Predictions of a model fitted to DFT for known or invented materials (not first-principles results)

crystal  symmetry  method  remark  predicted E_g [eV]
Ti3Ga2CaO10  Amm2, no. 38  ML-HSE  -  4.17
Cr2Tl4Nb2Ho2O13  P1, no. 1  ML-HSE  4f levels left out  1.98
TmHCl2  P63/mmc  ML-HSE  4f levels left out  5.49
ordered Sn0.8Ge0.2Se  C2, no. 5  ML-HSE  -  0.48
Ce2BaS3  P-3m1, no. 164  ML-HSE  -  0.00
SnAlAgSe4  Imma, no. 74  ML-HSE  -  0.54
CaMg4Mo2Se6S3  P-1  ML-HSE  -  1.09
Rb6MoO6  R-3  ML-HSE  -  3.21